Estimated by a model fitted to DFT

Al replacing Hf adjacent to Sb replacing Hf (AlHf–SbHf) in ordered Hf0.5Zr0.5O2 (#7) (an ordered alloy) was studied in ML-HSE06 (remark: shallow levels aren't counted), where its (0/2−) charge transition level above the VBM equals 4.04 eV.
Within ML-HSE06, B replacing Si adjacent to Li in an interstitial position (B_Si–Li_i) in sinoite (Si2N2O) (remark: shallow levels aren't counted) is found to have a (0/2−) charge transition level above the VBM of 5.95 eV.
Within ML-estimated HSE06, Ca replacing Hf adjacent to N in an interstitial position (Ca_Hf–N_i) in monoclinic HfO2 (#14) (remark: shallow levels aren't counted) is found to have a (−/3−) charge transition level above the VBM of 3.22 eV.
Te on Si's site next to interstitial Fe in diamond cubic Si (Fd-3m) was studied in ML-HSE06 (remark: shallow levels aren't counted), where its (+/0) charge transition level above the VBM equals 0.89 eV.
S migration by the interstitial mechanism in GaN (P63mc) (wurtzite, charge +2) was studied in ML-predicted r2SCAN, where its migration barrier equals 1.27 eV.
Within estimated HSE06, Ca on C's site next to interstitial C in C (Fd-3m) (remark: shallow levels aren't counted) is found to have a (−/2−) charge transition level above the VBM of 4.42 eV.
Within estimated HSE06, the Ba–vacancy pair moving on the Al sublattice in Al2O3 (#167) (corundum, net charge -4) is found to have a migration barrier of 2.64 eV.
The complex formed by Cu incorporated on the B sublattice and B on the N site in h-boron nitride (#194) was studied in ML-predicted HSE06, where its pairing energy for EF at midgap (positive if bound) equals 2.53 eV.